Surrogate-model predictions

formula, functional, remark, W_sep [J m⁻²]
Sn(100) on NiSi(011) (MnP structure), ML-r2SCAN+rVV10, "this method has passed no lab check, and failed one on pairs that react", 1.79
I41/amd Sn(101) on Fm-3m LaH2(110), ML-r2SCAN+rVV10, -, 1.35
Cu(001)/molybdenum disilicide-type MoSi2(110), ML-r2SCAN+rVV10, "this method has passed no lab check, and failed one on pairs that react", 3.32
K(110) on Y-ended YB2(0001) (aluminium diboride structure), ML-r2SCAN+rVV10, "this method has passed no lab check, and failed one on pairs that react", 0.58
tetragonal Ni3P(100)/tetragonal Ta2Ni(211), ML-r2SCAN+rVV10, -, 5.18
B2 HoRh(100)/rhombohedral Al2O3(0001), ML-r2SCAN+rVV10, this method failed a lab check: work of separation, 2.35
P63/mmc Zr(10-11) on I41md NbP(103), ML-r2SCAN+rVV10, -, 3.96
P21/m Ta2Se3(10-1) on Pm-3n V3Ge(110), ML-r2SCAN+rVV10, -, 2.45
Fd-3m LiZn(100) on F-43m NbRuSb(100), ML-r2SCAN+rVV10, this method failed a lab check: work of separation, 2.1
Cmcm ZrGe2(010) on Pm-3m PbTiO3(100), ML-r2SCAN+rVV10, this method failed a lab check: work of separation, 2.57
cubic Ir(111)/tetragonal CuBSe2(103), ML-r2SCAN+rVV10, this method failed a lab check: work of separation, 1.76
orthorhombic Au2O3(110)/cubic IrP3(100), ML-r2SCAN+rVV10, -, 4.71
Fm-3m TaN(100) on P63/mmc Mo2GaC(0001), ML-r2SCAN+rVV10, -, 4.17
Be(0001)/GeO2(101) (rutile type), ML-r2SCAN+rVV10, this method failed a lab check: a work of adhesion's change between two substrates, 2.33
Nb(110)/antifluorite-type Li2O(111), ML-r2SCAN+rVV10, this method failed a lab check: a work of adhesion's change between two substrates, 0.66
I4/mmm In(110) on P4/mmm TaRu(111), ML-r2SCAN+rVV10, -, 3.2
cubic PtAl(100)/tetragonal V5Si3(100), ML-r2SCAN+rVV10, -, 4.21
Pm-3m TbMg(111) on R-3m Y2C(0001), ML-r2SCAN+rVV10, -, 1.73
P4/mmm TaRu(110) on Pm-3m LaCd(110), ML-r2SCAN+rVV10, -, 2.85
wurtz-stannite Cu2ZnSiS4(010)/hexagonal Si3N4(10-10), ML-r2SCAN+rVV10, -, 1.21
Cu(001)/Y-ended aluminium diboride-type YB2(11−21), ML-r2SCAN+rVV10, "this method has passed no lab check, and failed one on pairs that react", 2.73
Rh(111)/tungsten carbide-type MoC(10−11), ML-r2SCAN+rVV10, "this method has passed no lab check, and failed one on pairs that react", 4.59
B2 HoRh(100)/rhombohedral MoB2(10-14), ML-r2SCAN+rVV10, -, 3.83
cubic LiZn(111)/tetragonal Ba4As2O(001), ML-r2SCAN+rVV10, this method failed a lab check: work of separation, 0.93
I222 Ag2BaSnS4(010) on P-31m CaSb2O6(10-11), ML-r2SCAN+rVV10, -, 0.57
cubic HfRu(100)/half-Heusler ThNiSn(100), ML-r2SCAN+rVV10, this method failed a lab check: work of separation, 3.29
Pb(111)/CrB-type NbB(111), ML-r2SCAN+rVV10, "this method has passed no lab check, and failed one on pairs that react", 1.9
C15 PrMg2(111)/Heusler Co2MnSn(110), ML-r2SCAN+rVV10, -, 2.63
fcc Pd(100)/orthorhombic NiGe(011), ML-r2SCAN+rVV10, -, 3.47
orthorhombic NiSi(001)/hexagonal YCu5(10-10), ML-r2SCAN+rVV10, -, 3.47
Bi(0001)/rock salt-type NbC(001), ML-r2SCAN+rVV10, "this method has passed no lab check, and failed one on pairs that react", 0.72
orthorhombic Zr3AlN(021)/orthorhombic Na2PtO2(011), ML-r2SCAN+rVV10, this method failed a lab check: work of separation, 0.98